Surrogate-model predictions

Calculations on Hf₃Al₃C₅(0001) [P6₃/mmc] on a PtCoO₂(0001) [R3̄m] substrate with estimated r²SCAN+rVV10 yield a work of separation per unit area of 5.76 J m⁻².
With estimated r²SCAN+rVV10, we obtain for Pnma NiGe(011) on I41/amd Mo2N(001) a work of separation per unit area of 2.49 J m⁻².
With estimated r²SCAN+rVV10, we obtain for NdPdBi(100) [F4̄3m] on a LaOCl(001) [P4/nmm] substrate a work of separation per unit area of 0.44 J m⁻².
With estimated r²SCAN+rVV10, we obtain for Sm₂O₂Te(103) [I4/mmm] on a RbNdO₂(101̄4) [R3̄m] substrate a work of separation per unit area of 0.84 J m⁻².
With estimated r²SCAN+rVV10, we obtain for GaSe(0001) [P6̄m2] on a Li₂Te(110) [Fm3̄m] substrate a work of separation per unit area of 0.21 J m⁻².
Calculations on K(110) on V-terminated VB₂(0001) (aluminium diboride type) with estimated r²SCAN+rVV10 (remark: this method has passed no lab check, and failed one on pairs that react) yield an interface separation energy of 0.82 J m⁻².
Calculations on AlTi₄N₃(0001) [P6₃/mmc] on a NbGa₃(112) [I4/mmm] substrate with estimated r²SCAN+rVV10 yield a work of separation per unit area of 4.05 J m⁻².
With estimated r²SCAN+rVV10, we obtain for Nb₅Ge₃(110) [I4/mcm] on a Ca₂Ge(001) [Pnma] substrate (remark: this method failed a lab check: work of separation) a work of separation per unit area of 1.82 J m⁻².
With estimated r²SCAN+rVV10, we obtain for Fm-3m SrSe(100) on Cm B4C(010) a work of separation per unit area of 1.27 J m⁻².
With estimated r²SCAN+rVV10, we obtain for Pm-3m Ti3AlN(111) on R-3m Bi4Se3(0001) a work of separation per unit area of 2.42 J m⁻².
Calculations on Pm-3m Pd3Sn(111) on Pm-3m MgPd(111) with estimated r²SCAN+rVV10 yield a work of separation per unit area of 2.68 J m⁻².
With estimated r²SCAN+rVV10, we obtain for P63/mmc V2GaC(0001) on P63/mmc ZrNi3(10-10) a work of separation per unit area of 5.2 J m⁻².
Calculations on Na(100) [Im3̄m] on a Mo₃B₂(110) [P4/mbm] substrate with estimated r²SCAN+rVV10 yield a work of separation per unit area of 1.65 J m⁻².
Calculations on F-43m YPtSb(110) on P4/nmm BiOBr(001) with estimated r²SCAN+rVV10 yield a work of separation per unit area of 0.54 J m⁻².
Calculations on CoAl(110) on WO₃(001) (monoclinic tungsten trioxide type) with estimated r²SCAN+rVV10 (remark: this method failed a lab check: a work of adhesion's change between two substrates) yield an interface separation energy of 1.26 J m⁻².
Calculations on ZnS(111)A [F4̄3m] on a Sb₂Te₃(0001) [R3̄m] substrate with estimated r²SCAN+rVV10 yield a work of separation per unit area of 0.26 J m⁻².
With estimated r²SCAN+rVV10, we obtain for ScVO₄(101) [I4₁/amd] on an Ag₂O(110) [Pn3̄m] substrate a work of separation per unit area of 1.22 J m⁻².
Calculations on Ce(001) on Ca-terminated CaTiO₃(010) (orthorhombic perovskite type) with estimated r²SCAN+rVV10 (remark: this method failed a lab check: a work of adhesion's change between two substrates) yield an interface separation energy of 1.31 J m⁻².
With estimated r²SCAN+rVV10, we obtain for Fm-3m Pt(100) on Fm-3m Mg2Si(111) (remark: this method failed a lab check: work of separation) a work of separation per unit area of 3.51 J m⁻².
Calculations on Pm-3m HoRh(100) on P4/mmm MnAl(001) with estimated r²SCAN+rVV10 yield a work of separation per unit area of 4.1 J m⁻².
With estimated r²SCAN+rVV10, we obtain for Fd-3m YPt2(100) on R-3m Bi2Te3(0001) (remark: this method failed a lab check: work of separation) a work of separation per unit area of 1.68 J m⁻².
Calculations on AlP(100) [F4̄3m] on a La₃TaO₇(100) [Cmcm] substrate with estimated r²SCAN+rVV10 yield a work of separation per unit area of 2.02 J m⁻².
Calculations on W(100) [Im3̄m] on a Ba₅Sb₄(100) [Cmce] substrate with estimated r²SCAN+rVV10 (remark: this method failed a lab check: work of separation) yield a work of separation per unit area of 2.22 J m⁻².
With estimated r²SCAN+rVV10, we obtain for P-6m2 ZrTe(10-11) on Pnma TaVO5(100) (remark: this method failed a lab check: work of separation) a work of separation per unit area of 1.54 J m⁻².
Calculations on NbB₂(0001) [P6/mmm] on a TiSi₂(010) [Fddd] substrate with estimated r²SCAN+rVV10 yield a work of separation per unit area of 4.25 J m⁻².
With estimated r²SCAN+rVV10, we obtain for Cc Ga2Se3(010) on Fm-3m Rb2O(110) a work of separation per unit area of 1.27 J m⁻².
Calculations on P6/mmm YCo5(0001) on P-4m2 InGaAs2(100) [zincblende (110)] with estimated r²SCAN+rVV10 (remark: this method failed a lab check: work of separation) yield a work of separation per unit area of 2.24 J m⁻².
With estimated r²SCAN+rVV10, we obtain for NbP(103) [I4₁md] on an YGe(111) [Cmcm] substrate a work of separation per unit area of 2.13 J m⁻².
Calculations on Y(0001) on Ta-terminated TaN(101̄1) (tungsten carbide structure) with estimated r²SCAN+rVV10 (remark: this method has passed no lab check, and failed one on pairs that react) yield an interface separation energy of 3.1 J m⁻².
Calculations on Mg₄Nb₂O₉(0001) [P3̄c1] on a MgTiO₃(0001) [R3̄] substrate with estimated r²SCAN+rVV10 yield a work of separation per unit area of 2.59 J m⁻².
Calculations on TaAs₂(201̄) [C2/m] on a RbLuSe₂(112̄0) [R3̄m] substrate with estimated r²SCAN+rVV10 (remark: this method failed a lab check: work of separation) yield a work of separation per unit area of 0.63 J m⁻².
Calculations on ScSe(100) [Fm3̄m] on a Sb₂S₃(100) [Pnma] substrate with estimated r²SCAN+rVV10 (remark: this method failed a lab check: work of separation) yield a work of separation per unit area of 0.94 J m⁻².